Estimated by a model fitted to DFT

Within estimated hybrid DFT (HSE06), migration of the antimony interstitial in garnet Y$_3$Al$_5$O$_{12}$ [Ia$\bar{3}$d] (net charge +5) is found to have a migration barrier of 2.09 eV.
Oxygen-vacancy-assisted migration of oxygen-site selenium in β-Ga$_2$O$_3$ [C2/m] (net charge 0) was studied in surrogate DFT (r2SCAN), where its migration barrier equals 3.53 eV.
Within estimated DFT (r2SCAN), migration of the chromium interstitial in tetragonal SnO [P4/nmm] (triply positive) is found to have a migration barrier of 1.04 eV.
Within ML-DFT (r2SCAN), titanium-vacancy-assisted migration of titanium-site copper in rutile TiO$_2$ [P4$_2$/mnm] (net charge -6) is found to have a migration barrier of 1.51 eV.
Within ML-predicted hybrid DFT (HSE06), boron-vacancy-assisted migration of boron-site lanthanum in zinc-blende BN [F$\bar{4}$3m] (triply negative) is found to have a migration barrier of 4.11 eV.
Migration of the bismuth interstitial in bixbyite Y$_2$O$_3$ [Ia$\bar{3}$] (triply positive) was studied in ML-DFT (r2SCAN), where its migration barrier equals 1.78 eV.
Within ML-estimated hybrid DFT (HSE06), migration of the phosphorus interstitial in 3C-SiC [F$\bar{4}$3m] (singly negative) is found to have a migration barrier of 1.67 eV.
Zirconium-vacancy-assisted migration of zirconium-site iron in monoclinic ZrO$_2$ [P2$_1$/c] (net charge 0) was studied in ML-predicted DFT (r2SCAN), where its migration barrier equals 2.93 eV.
Within ML-estimated hybrid DFT (HSE06), Mo migration by the interstitial mechanism in CdTe [F-43m] (zinc-blende, charge +4) is found to have a migration barrier of 1.42 eV.
Migration of the antimony interstitial in bulk 2H-MoS$_2$ [P6$_3$/mmc] (triply positive) was studied in surrogate DFT (r2SCAN), where its migration barrier equals 1.47 eV.
Carbon-vacancy-assisted migration of carbon-site aluminum in rock-salt TaC [Fm$\bar{3}$m] was studied in ML-predicted DFT (r2SCAN), where its migration barrier equals 4.47 eV.
Within ML-predicted DFT (r2SCAN), gallium-vacancy-assisted migration of gallium-site nickel in GaN (doubly negative) is found to have a migration barrier of 2.25 eV.
Within surrogate DFT (r2SCAN), migration of the chromium interstitial in bixbyite In$_2$O$_3$ [Ia$\bar{3}$] (doubly positive) is found to have a migration barrier of 1.06 eV.
Within estimated DFT (r2SCAN), migration of the molybdenum interstitial in AlAs (singly positive) is found to have a migration barrier of 1.45 eV.
P migration by the interstitial mechanism in SrTiO3 [I4/mcm] (tetragonal, charge +3) was studied in surrogate DFT (r2SCAN), where its migration barrier equals 1.16 eV.
Migration of the chromium interstitial in bulk 2H-WSe$_2$ [P6$_3$/mmc] (singly positive) was studied in ML-DFT (r2SCAN), where its migration barrier equals 0.94 eV.
Migration of the ruthenium interstitial in θ-Al$_2$O$_3$ [C2/m] (doubly positive) was studied in ML-predicted DFT (r2SCAN), where its migration barrier equals 1.11 eV.
Migration of the nitrogen interstitial in ZnO (singly negative) was studied in ML-predicted DFT (r2SCAN), where its migration barrier equals 1.54 eV.
Within surrogate hybrid DFT (HSE06), migration of the platinum interstitial in bixbyite Sc$_2$O$_3$ [Ia$\bar{3}$] (doubly positive) is found to have a migration barrier of 1.84 eV.
Within ML-estimated DFT (r2SCAN), tin-vacancy-assisted migration of tin-site beryllium in rutile SnO$_2$ [P4$_2$/mnm] (net charge -6) is found to have a migration barrier of 1.92 eV.
Within ML-DFT (r2SCAN), P migration by the interstitial mechanism in GeO2 [P42/mnm] (rutile, charge -1) is found to have a migration barrier of 1.56 eV.
Cu migration by the vacancy mechanism in Au [Fm-3m] (fcc, on Au's site, paired with a vacancy of Au) was studied in surrogate DFT (r2SCAN), where its migration barrier equals 0.6 eV.
Within ML-hybrid DFT (HSE06), migration of the carbon interstitial in polar orthorhombic HfO$_2$ [Pca2$_1$] (net charge 0) is found to have a migration barrier of 1.51 eV.
Within ML-predicted DFT (r2SCAN), migration of the gold interstitial in rhombohedral LiTaO$_3$ [R3c] (singly positive) is found to have a migration barrier of 1.31 eV.